Surrogate-model predictions

## Pbam Ru₅Si₃ (110) on a P6̄m2 LiPd (101̄0) substrate
ML-r2SCAN+rVV10 results
ideal work of separation (W_sep): 3.74 J m-2

## R3̄m NaInS₂ (101̄4) on an Amm2 BaTiO₃ (010) substrate
ML-r2SCAN+rVV10 results
ideal work of separation (W_sep): 0.67 J m-2